Machine-learning estimates, not calculations

estimated r2SCAN+rVV10 predicts that Y2BiO2(101) grown on Pd2Ge(11-21) has a work of separation of 1.41 J/m².

estimated r2SCAN+rVV10 predicts that TaP(101) grown on Na2HgO2(001) (remark: this method failed a lab check: work of separation) has a work of separation of 1.2 J/m².

estimated r2SCAN+rVV10 gives ZnSnP2(110) grown on SrO2(001) a work of separation of 0.61 J/m².

estimated r2SCAN+rVV10 predicts that Gd2BiO2(001) grown on cubic PbTiO3(110) (remark: this method failed a lab check: work of separation) has a work of separation of 2.45 J/m².

estimated r2SCAN+rVV10 gives P-3m1 MgAl2C2(0001) on R-3m RbTmO2(0001) a work of separation of 0.23 J/m².

estimated r2SCAN+rVV10 predicts that Cr(110)/PbO(001) (litharge type) (remark: this method failed a lab check: a work of adhesion's change between two substrates) has a work of separation of 0.82 J/m².

estimated r2SCAN+rVV10 predicts that Pm-3m Ti3AlN(110) on Pm-3n Nb3Pt(110) has a work of separation of 5.43 J/m².

estimated r2SCAN+rVV10 gives LaOBr(001) grown on SrN6(001) a work of separation of 0.31 J/m².

estimated r2SCAN+rVV10 gives Ti3Al(0001) grown on Pt3Te4(0001) a work of separation of 2.08 J/m².

estimated r2SCAN+rVV10 gives Pm-3m HfIr3(100) on P4/nmm WO3(001) (remark: this method failed a lab check: work of separation) a work of separation of 1.96 J/m².

estimated r2SCAN+rVV10 gives NiGe(001) grown on Ru(0001) a work of separation of 3.4 J/m².

estimated r2SCAN+rVV10 predicts that Ti9Se2(010) grown on Hf(10-10) has a work of separation of 2.96 J/m².

estimated r2SCAN+rVV10 predicts that P2/c ScNbO4(110) on Pnma Ba3GeO(010) has a work of separation of 1.45 J/m².

estimated r2SCAN+rVV10 predicts that Pd4S(001) grown on ThNi2(10-11) has a work of separation of 3.9 J/m².

estimated r2SCAN+rVV10 gives Mn5Ge3(10-10) grown on AgInSe2(110) (remark: this method failed a lab check: work of separation) a work of separation of 1.06 J/m².

estimated r2SCAN+rVV10 predicts that Cu3Al(100) grown on NbAs(103) has a work of separation of 2.1 J/m².

estimated r2SCAN+rVV10 gives Nb2Se3(10-1) grown on Ta2Se3(10-1) a work of separation of 0.69 J/m².

estimated r2SCAN+rVV10 gives P6/mmm YCu5(10-10) on Pnnm In4Se3(100) (remark: this method failed a lab check: work of separation) a work of separation of 2.21 J/m².

estimated r2SCAN+rVV10 predicts that Sr3SnO(100) grown on InF3(10-11) (remark: this method failed a lab check: work of separation) has a work of separation of 2.89 J/m².

estimated r2SCAN+rVV10 gives Fe2B(001) grown on Nb5Si3(100) a work of separation of 4.43 J/m².

estimated r2SCAN+rVV10 gives P63/mmc Ti2AlN(0001) on I4/mmm NbPd3(112) a work of separation of 4.63 J/m².

estimated r2SCAN+rVV10 predicts that Fe2B(101) grown on Sn(101) has a work of separation of 2.56 J/m².

estimated r2SCAN+rVV10 predicts that Rh2P(100) grown on Ca2Si(001) (remark: this method failed a lab check: work of separation) has a work of separation of 3.42 J/m².

estimated r2SCAN+rVV10 predicts that Hf2S(0001) grown on Bi2GeTe4(0001) (remark: this method failed a lab check: work of separation) has a work of separation of 2.13 J/m².